# Learned estimates of DFT results for real and hypothetical materials (not first-principles results)

formula & space group & functional & electron effective mass [m_e] \\
\hline
AuAl$_{5}$Se$_{8}$ & No. 111 & ML-r²SCAN+rVV10 & 0.26 \\